A fitted model's guesses for possibly hypothetical materials (not calculations)

an ML model of the study of adsorption in HSE06+D4 (starting from r2SCAN's structures) gives the (110) surface of ZrScAl2Si2 (P4mm) a CO adsorption energy (HSE06+D4) of -1.78 eV. ML-r2SCAN meta-GGA predicts that La1 Pt4 Zn3 (P4/mmm) has a bulk modulus K of 146 GPa. ML-r2SCAN+rVV10 predicts that a (001) slab of Cu1 Li1 Pb1 Se4 Sr1 (I$\bar{4}$) has a γ$_{surf}$ of 0.47 J/m^2. ML-r2SCAN meta-GGA predicts that a neutral Sr vacancy in Sr2Pd2Al (Immm) (Sr-rich) has a formation enthalpy of 1.93 eV. ML-r2SCAN meta-GGA predicts that a dilute Ni solute in Ir (Fm-3m) has a dissolution energy from the elemental solute of 0.22 eV. ML-HSE06 hybrid DFT predicts that amorphous As87Sr13 oxynitride with 22% N (remark: a learned potential made the glass) has a predicted bandgap with tail states of 3.46 eV. ML-r2SCAN+rVV10 predicts that 1L-SnSe$_2$/Ti (0001) has an ideal work of separation (unrelaxed) of 7.15 J/m^2. ML-r2SCAN meta-GGA gives a neutral Ti vacancy in Mn1 Si2 Ti1 (Immm) (at the Ti-rich extreme) a formation enthalpy of 3.35 eV. ML-r2SCAN meta-GGA predicts that La3SbVS7 (P63) (at 300 K) has a lattice contribution to thermal conductivity in the isotopically pure limit of 1.29 W/m·K. ML-r2SCAN+rVV10 with HSE06 band edges predicts that P4/nmm SnO(001) on Fm-3m NaH(100) has a ΔE$_v$ (SnO relative to NaH) of 0.80 eV. ML-r2SCAN+U predicts that Ca8 La1 Ni3 O24 Sc4 (P$\bar{4}$) has a conduction-band effective mass of 7.2 m0. ML-HSE06 hybrid DFT predicts that a S substitutional on F in scheelite-type SrZnF$_4$ (remark: further charges may be stable) has a (0/-) thermodynamic transition level above the valence band edge of 3.90 eV. an ML model of a dielectric-dependent hybrid + SOC predicts that β-AlGaO$_3$/β-Al$_{0.5}$In$_{0.25}$Ga$_{1.25}$O$_3$, ($\bar{2}$01) orientation, at the in-plane lattice constant of β-In$_{0.25}$Ga$_{1.75}$O$_3$ (remark: this method failed a lab check) has a ΔE$_c$ (β-Al$_{0.5}$In$_{0.25}$Ga$_{1.25}$O$_3$ relative to β-AlGaO$_3$) of -0.49 eV. ML-r2SCAN meta-GGA gives the (211) surface of InMgAl4 (F-43m) a γ$_{surf}$ of 0.73 J/m^2. ML-r2SCAN with HSE06's shift predicts that a-SiBSrON (25.1 at.% Si, 8.1 at.% B, 3.7 at.% Sr, 56.7 at.% O and 6.3 at.% N) (remark: a learned potential made the glass; this method failed a lab check) has a predicted band gap energy by the Tauc method of 6.20 eV. ML-r2SCAN meta-GGA predicts that a (111) slab of Al2 Co3 Mg1 (P4/mmm) has a work function φ of 4.29 eV. ML-r2SCAN meta-GGA predicts that a (10$\bar{1}$2) slab of Al9 In3 Mn4 Mo8 (P6$_3$/mmc) has a work function φ of 4.29 eV. ML-r2SCAN with HSE06 band edges predicts that interstitial H in Cu3NbS4 (P-43m) (remark: further charges may be stable) has a (0/-) thermodynamic transition level above the valence band edge of 2.01 eV. an ML model of a dielectric-dependent hybrid + SOC gives La$_{0.5}$Y$_{0.5}$GaO$_3$/Ca$_{0.5}$Pb$_{0.5}$SnO$_3$, (001) orientation, at the in-plane lattice constant of BiScO$_3$ (remark: this method failed a lab check) a ΔE$_c$ (Ca$_{0.5}$Pb$_{0.5}$SnO$_3$ relative to La$_{0.5}$Y$_{0.5}$GaO$_3$) of -1.52 eV. ML-r2SCAN+U predicts that Fe2 K2 O9 P1 V1 (C2/m) (remark: without LO-TO splitting) has a highest optical phonon frequency at Γ of 1108 cm⁻¹. ML-HSE06 hybrid DFT gives Cs3NaCa2Sc4Hg6O16 (Cmmm) a predicted band gap of 3.22 eV. ML-r2SCAN+rVV10 gives As6 Cd3 Li2 Ra4 (Cmcm) a predicted band gap of 0.52 eV. ML-r2SCAN+rVV10 gives Ag6 Br1 F6 Fr3 H2 (P6$_3$mc) a conduction-band effective mass of 0.50 m0. ML-r2SCAN meta-GGA gives Ag23 Ho2 Sr4 (Fm$\bar{3}$m) a G-modulus of 22.4 GPa. ML-r2SCAN meta-GGA predicts that MnPtZnGa (I-4m2) has a predicted band gap of 0.00 eV. ML-r2SCAN+rVV10 predicts that amorphous phosphorus tantalum oxide (P$_{0.64}$Ta$_{0.36}$O$_{2.5}$) (remark: a learned potential made the glass) has an energy of formation from the elements of -2.53 eV per atom. ML-r2SCAN meta-GGA predicts that Ni1 O3 Se1 (Pbca) has an ε$_s$ of 8.6. ML-r2SCAN+rVV10 gives a (20$\bar{1}$) slab of Cd1 Cu1 Ga1 S3 (Cm) (from the bulk band edges) an IP of 5.11 eV. ML-r2SCAN+rVV10 with HSE06 band edges gives a N substitutional on Se in As4 Ga4 Hg1 Se1 (R3m) (remark: further charges may be stable) a (0/-) thermodynamic transition level above the valence band edge of 0.00 eV. ML-r2SCAN, quasi-harmonic to first order predicts that Ag8 Ca42 Pd14 Sn3 Sr1 (I4/mmm) has a r²SCAN orientation-averaged coefficient of linear thermal expansion at 300 K of 16.3 ×10⁻⁶ K⁻¹. ML-r2SCAN meta-GGA gives Ni4 Tc1 Ti5 (P4/mmm) a G-modulus of 50 GPa. ML-r2SCAN+rVV10 with HSE06 band edges predicts that Pm-3m YPt3(110) on R-3m Ge4As2Te7(0001) (remark: this method failed a lab check) has an electron Schottky barrier of 0.22 eV.